The numbers that follow are not calculations or measurements: all are machine-learned estimates of what the specified method would give. Some random noise has been added.

With the ML-estimated DFT-HSE06 functional, the E_bind (isolated defects minus complex) for neutral defects for a defect pair of interstitial Fe and interstitial B in zinc-blende SiGe (F-43m, ordered alloy) works out to 2.6 eV.
The ML-estimated DFT-HSE06 result for the binding energy E_b (neutral pair from neutral constituents, energy cost of separating the pair) of a complex of a substitutional Bi impurity at the Ge site and an interstitial Co atom in zinc blende Si₀.₅Ge₀.₅ (F-43m, #216, alloy in an ordered configuration) is about 0.8 eV.
Going by ML-estimated DFT-HSE06, the full dissociation energy (cost of separating the cluster into a vacancy and individual dopants, all neutral) for the BiBe2V complex in Ge should be 2.79 eV.
ML-estimated DFT-HSE06 | interstitial Pd bound to the dopant-decorated vacancy As3V in diamond cubic silicon (Fd-3m, No. 227) | neutral-interstitial binding energy | 2.9 eV
When the aluminum-cobalt pair (Al(i)–Co(i)) in silicon is treated with ML-estimated DFT-HSE06, the pairing energy for neutral pair from neutral constituents (positive if bound) is 1.4 eV.
[ML-estimated DFT-HSE06] The sequential binding energy (energy with which the preformed neutral cluster holds one further neutral interstitial) for diamond cubic silicon (Fd-3m) containing one Ni atom in an interstitial position attached to a cluster of two Mg substituted next to a vacancy is 2.0 eV.
Question: For the (Li(Si)–W(i)) defect complex in Si-I, what is the complex binding energy (energy released on pairing) for neutral pair from neutral constituents in ML-estimated DFT-HSE06? Answer: 2.4 eV.
ML-estimated DFT-HSE06 | the dopant-decorated vacancy Be2As2V in Ge | vacancy-dopant cluster binding energy (amount by which the neutral cluster lies below all its isolated neutral parts) | 4.5 eV
At the ML-estimated DFT-HSE06 level, the incremental binding energy (separate cluster and interstitial minus the combined complex, all neutral) for Ta at an interstitial site held at a complex of one vacancy and four Be on adjoining lattice sites in diamond cubic Si (Fd-3m) is 2.60 eV.
Density functional theory with ML-estimated DFT-HSE06 puts the pairing energy (neutral pair from neutral constituents, isolated defects minus complex) for Hf on Si's site next to interstitial C in zinc-blende SiGe (F-43m, an ordered alloy) at 1.6 eV.
